Compound; Symmetry; System; Functional; Remark; Result
La₅ScAl₃Co; P3m1; -; ML-r2SCAN; -; Poisson coefficient 0.278
Sc₄Ir₅Ga; P4/mmm; -; ML-r2SCAN; -; volume-normalized absorption cross section of a small nanosphere in water (700–1350 nm) 4.36 μm²/μm³
Ba₂MnS₃; Pnma; -; ML-r2SCAN; -; d ln M/d ln V 0.12
Sr2AuCuZn2; Ibam; -; ML-r2SCAN; -; ρ × λ (worst axis) 33.7 ×10⁻¹⁶ Ω m²
Ca₃BeCuBi₃Pd₃; Pnma; -; ML-r2SCAN; -; volume per atom 22.3 Å³/atom
AsOF; Pnma; at 300 K; ML-r²SCAN+rVV10; -; heat-capacity-weighted anharmonic linewidth-to-frequency ratio in percent 4.31
Ca₃TmSe₄; P6̄2m; -; ML-r2SCAN; -; luminous transmittance of a 10 nm thick film 91 %
La₉Sc₄; I4/m; -; ML-r2SCAN; -; Poisson coefficient 0.248
Ba8ZnSn2; C2/m; -; ML-r2SCAN; -; TD 133 K
ZnPbF₆; P1̄; at 300 K; ML-r2SCAN; -; wave-like tunneling share of κL in percent 10.2
ScIrGa₂; P2₁/m; -; ML-r2SCAN; -; vt 1.95 km/s
C₈H₆MoO₃; P2₁/c; -; ML-r²SCAN shifted to the HSE06 gap + SOC; -; theoretical maximum power conversion efficiency of a 0.5 μm thick solar cell from direct absorption 5.0 %
La₆WN₈; Fm3̄m; (331)-oriented surface; ML-r2SCAN; -; estimated surface bandgap Eg 0.49 eV
Ba₂AuSn; P2₁/m; -; ML-r2SCAN; -; electronic DOS g(EF) 0.63 per eV per atom
AcZr2H11; Ibam; -; ML-HSE06; -; electronic polarizability 20.5 Å³ per formula unit
LiTa₃O₈(110) covered by Gd₃NbO₇(100); -; -; ML-r²SCAN+rVV10 with HSE06 band edges; 4f levels left out; conduction-band offset (Gd₃NbO₇ minus LiTa₃O₈) 0.38 eV
Ba5Sr5As4S2O2; Cm; -; ML-r²SCAN+rVV10 shifted to the HSE06 gap; -; n(0) 2.52
Ta8H34Ti2N6O16P4; P-1; -; ML-r²SCAN+rVV10; -; elastic modulus c12 23 GPa
AlCr7N4; P-62m; -; ML-r2SCAN; -; ρλ product along the best axis 21.7 ×10⁻¹⁶ Ω m²
Y₂PdBa; P4/mmm; -; ML-r2SCAN; -; elastic modulus 43.2 GPa
VNi₄Te₈; P3̄m1; -; ML-r²SCAN+rVV10; -; B/G ratio 1.89
Y3MnGa3Si2; P-62m; -; ML-r2SCAN; -; maximum spin moment within an atomic sphere 3.46 μ_B
I41/amd TiO2(101) on P42/mnm MgH2(100); -; -; ML-r²SCAN+rVV10 with HSE06 band edges; -; conduction-band offset (TiO₂ minus MgH₂) -2.35 eV
Ni₂HfZrS₆; P3m1; -; ML-HSE06; -; estimated direct gap Eg,dir with spin-orbit coupling included 1.70 eV
Mn₂Sn; P3̄m1; -; ML-r2SCAN; -; largest phonon band gap 0 cm-1
Li₄Fe₄CoAs₅; P4/n; -; ML-r2SCAN; -; electronic DOS g(EF) 0.183 per eV per atom
KBa₂FeV₂O₉; P2/m; -; ML-r2SCAN; -; largest site-resolved magnetic moment 3.9 μ_B
ZrPdSrGa; F4̄3m; -; ML-r2SCAN; -; optical dielectric constant (real part, 633 nm) 0.2
Na2Zr(NH2)6; R-3c; -; ML-r2SCAN; -; polaron binding energy for electrons 219 meV
Fe(100) on a PbZrO₃(100) substrate; -; -; ML-r²SCAN+rVV10 with HSE06 band edges; this method failed a lab check; Schottky barrier to the valence band 1.93 eV
AgAlTeS; Cc; -; ML-r2SCAN; -; elastic modulus 51 GPa
V3Cr; R-3m; -; ML-r2SCAN; -; volume-normalized absorption cross section of a small nanosphere in water (400–700 nm) 9.6 μm²/μm³